Predictions of a model fitted to DFT for real and hypothetical materials (not calculations)

[ML-r2SCAN] Mg2GdO2(PO4) (#15): valence-band hole effective mass = 5 m_e